non-crystalline B0.45Ca0.29Si0.14Al0.12O1.425
functional: ML-r2SCAN with HSE06's shift
remark: a learned potential made the glass; this method failed a lab check
predicted Tauc gap: 6.8 eV